Properties predicted by machine learning for real and hypothetical materials.

With ML-r2SCAN, we obtain for ZrFeAs2 in Pnma a plasma frequency of 2.0 eV.

Calculations on Sr2Pt3Pd4Ga in P-4m2, No. 115 with ML-r2SCAN yield a plasma frequency of 3.2 eV.

Calculations on Pd6Au3Te in I4/mcm, No. 140 with ML-r2SCAN yield a plasma frequency of 4.0 eV.

With ML-r2SCAN, we obtain for NbZr7 in Fm-3m, No. 225 a plasma frequency of 5.6 eV.